Estimated by a model fitted to DFT

ML-HSE06 run on monoclinic HfO2 in No. 14, Ba-P pair (Ba_Hf–P_Hf) finished: binding energy of the complex (Ba_Hf′′ + P_Hf• ⇌ (Ba_Hf-P_Hf)′, > 0 is attractive) = 1.6 eV
surrogate HSE06 run on β-Ga2O3 in No. 12, B-F pair (B_Ga–F_O) finished: binding energy of the complex (B_Ga× + F_O• ⇌ (B_Ga-F_O)•, > 0 is attractive) = 0.49 eV
ML-predicted HSE06 run on monoclinic ZrO2, Mg-Se pair (Mg_Zr–Se_O) finished: binding energy of the complex (Mg_Zr′′ + Se_O•• ⇌ (Mg_Zr-Se_O)×, > 0 is attractive) = 2.01 eV
ML-estimated HSE06 run on zinc-blende GaP in F-43m, vacancy of P next to interstitial Fe finished: binding energy of the complex (V_P′ + Fe_i• ⇌ (V_P-Fe_i)×, > 0 is attractive) = 1.62 eV
surrogate HSE06 run on InGaZnO4 in No. 10, Si-Ti pair (Si_In–Ti_In), ordered alloy phase finished: binding energy of the complex (neutral defects, > 0 is attractive) = -0.11 eV
surrogate HSE06 run on ordered Hf0.5Zr0.5O2 in No. 7, F-Zr pair (F_O–Zr_i), ordered alloy phase finished: binding energy of the complex (Fermi level at the host's own trapped hole's level, > 0 is attractive) = -0.58 eV
ML-HSE06 run on wurtzite GaN in No. 186, Cl-Ga pair (Cl_N–Ga_i) finished: binding energy of the complex (Cl_N× + Ga_i• ⇌ (Cl_N-Ga_i)•, > 0 is attractive) = 0.62 eV
estimated HSE06 run on diamond cubic Si in Fd-3m, Sb on Si's site next to interstitial Cr finished: binding energy of the complex (neutral defects, > 0 is attractive) = 0.08 eV
ML-HSE06 run on theta-Al2O3, Ta-Y pair (Ta_Al–Y_Al) finished: binding energy of the complex (Ta_Al• + Y_Al× ⇌ (Ta_Al-Y_Al)•, > 0 is attractive) = 0.21 eV
ML-estimated HSE06 run on beta-Si3N4, Ga-Sn pair (Ga_N–Sn_Si) finished: binding energy of the complex (Ga_N•• + Sn_Si× ⇌ (Ga_N-Sn_Si)••, > 0 is attractive) = 1.35 eV